Surrogate-model predictions for materials that may not exist.

ML-HSE06 + SOC run on Ga0.375In0.625As/Al0.3125Ga0.6875As0.9375Sb0.0625 interface, coherently strained to (001)-oriented InP (remark: this method failed a lab check) finished: valence band offset of In0.625Ga0.375As with respect to Al0.3125Ga0.6875As0.9375Sb0.0625 = 0.0 eV